Estimates from a network trained on simulations for possibly hypothetical materials (not simulated directly)

| Crystal | Symmetry | System | Method | Remark | Ionization energy [eV] |
|---|---|---|---|---|---|
| monoclinic SnBaS3 | P2_1/c, monoclinic | (100) surface plane, from the bulk band edges | ML-r²SCAN+rVV10 | - | 5.93 |
| tetragonal La2SbAs | I-42d, tetragonal | (110) surface plane, from the bulk band edges | ML-HSE | - | 4.02 |
| rhombohedral NaTbS2 | R-3m, rhombohedral | (10-110) surface plane, from the bulk band edges | ML-r²SCAN+rVV10 | 4f levels left out | 5.47 |
| HgZn4S5 | R3m | (11-26) surface, from the bulk band edges | ML-r²SCAN+rVV10 | - | 5.87 |
| tetragonal In2SiTe | I-42d, tetragonal | (001) surface plane, from the bulk band edges | ML-HSE | - | 4.81 |
| CaPa2O6·4H2O | P-1 | (010) surface, from the bulk band edges | ML-r²SCAN | - | 6.41 |
| FeTiSnO6 | P2 | (010) surface, from the bulk band edges | ML-r²SCAN | - | 7.17 |
| monoclinic BaCa4ZnO6 | Pm, monoclinic | (101) surface plane, from the bulk band edges | ML-r²SCAN | - | 3.95 |
| monoclinic YAgGe2S6 | C2/c, monoclinic | (010) surface plane, from the bulk band edges | ML-HSE | - | 6.62 |
| orthorhombic K2BaCaSb2 | Pmc2_1, orthorhombic | (110) surface plane, from the bulk band edges | ML-HSE | - | 2.92 |
| tetragonal CdZn2BeS4 | I-42m, tetragonal | (101) surface plane, from the bulk band edges | ML-r²SCAN | - | 6.42 |
| rhombohedral Rb2PbCr2S8 | R-3m, rhombohedral | (0001) surface plane, from the bulk band edges | ML-r²SCAN | - | 4.17 |
| monoclinic Sr6Se5Te | C2/m, monoclinic | (131) surface plane, from the bulk band edges | ML-HSE | - | 4.93 |
| tetragonal lanthanum oxytelluride (La2O2Te) | I4/mmm, tetragonal | (001) surface plane, from the bulk band edges | ML-r²SCAN | - | 6.14 |
| Ti3O3N2 | Cmcm | (110) surface, from the bulk band edges | ML-r²SCAN | - | 6.24 |
| monoclinic AgAuS4 | P2/c, monoclinic | (110) surface plane, from the bulk band edges | ML-HSE | - | 5.92 |
| tetragonal rubidium tetrafluoroaluminate (RbAlF4) | P4/mbm, tetragonal | (001) surface plane, from the bulk band edges | ML-r²SCAN | - | 6.29 |
| monoclinic silver(I,III) oxide | - | (10-1) surface plane, from the bulk band edges | ML-HSE | - | 6.41 |
| Bi2SeS2 | Pnma | (001) surface, from the bulk band edges | ML-HSE | - | 5.95 |
| LiCd2InSe4 | Pmn21 | (120) surface, from the bulk band edges | ML-HSE | - | 6.40 |
| monoclinic Sb2Nb3F9 | C2/m, monoclinic | (110) surface plane, from the bulk band edges | ML-HSE | - | 4.88 |
| AlSe2 | C2/m | (31-2) surface, from the bulk band edges | ML-r²SCAN+rVV10 | - | 5.62 |
| orthorhombic MgRu2O5 | Cmcm, orthorhombic | (010) surface plane, from the bulk band edges | ML-HSE | - | 6.62 |
| PbSe2 | P21 | (100) surface, from the bulk band edges | ML-r²SCAN+rVV10 | - | 4.84 |
| Cd4Se3S | Pmn21 | (010) surface, from the bulk band edges | ML-r²SCAN+rVV10 | - | 6.09 |
| monoclinic C8H18O4S4 | C2/c, monoclinic | (111) surface plane, from the bulk band edges | ML-HSE | - | 6.28 |
| monoclinic Al2Si2O7 | P2_1/c, monoclinic | (010) surface plane, from the bulk band edges | ML-HSE | - | 9.08 |
| orthorhombic Co2FeSbO6 | Pna2_1, orthorhombic | (120) surface plane, from the bulk band edges | ML-r²SCAN+U | - | 6.26 |
| tetragonal BiPaO4 | I4_1/a, tetragonal | (001) surface plane, from the bulk band edges | ML-HSE | - | 6.92 |
| orthorhombic HfSnO4 | Cmmm, orthorhombic | (100) surface plane, from the bulk band edges | ML-r²SCAN | - | 7.94 |
| monoclinic NaSr3AlSb2Se2 | P2/m, monoclinic | (30-1) surface plane, from the bulk band edges | ML-HSE | - | 3.84 |
| triclinic C8H14F3PS | P-1, triclinic | (01-1) surface plane, from the bulk band edges | ML-r²SCAN | - | 5.40 |